# ML estimates for materials that may not exist (not simulated directly)

Compound, Space group, Theory, Formation energy [eV per atom]
ZnRh3MgY, R3m, ML-r2SCAN, -0.59
Nb6Zr12Hf8YbN27, Fm-3m, ML-PBEsol, -1.73
AlRbS2, P3m1, ML-r2SCAN, -1.33
K2Ga6NiTe6Pt3, P21/m, ML-r²SCAN+rVV10, -0.60
Bi3Cr5Hf, P21/m, ML-r2SCAN, 0.09
ordered Y3AsTe1.5Se0.5, P3m1, ML-r²SCAN+rVV10, -1.80
Pb2Au2Pd, C2/c, ML-r2SCAN, -0.11
CaZnCo5Cu2Sn6, P4/mmm, ML-r2SCAN, -0.03